Output of a DFT surrogate for possibly hypothetical materials (not calculations)

ML-r²SCAN+rVV10 run on ordered K₂Na₀.₅Li₀.₅BiBr₆ (P3̄m1) finished: hole density of states mass = 4.9 m_e
ML-r²SCAN shifted to the HSE06 gap run on Y₂Gd₂Ra₄I₂O₉ (P4/nmm) finished: refractive index at 589 nm (across c) = 2.04
ML-r²SCAN+rVV10 run on ZnInGaTe2S2 (P1) finished: predicted band gap with spin-orbit coupling = 1.56 eV
ML-r²SCAN run on CaGe₄AsClO₁₀ (P2₁/m), (301̄) surface finished: filled surface states above valence top = 0.68 eV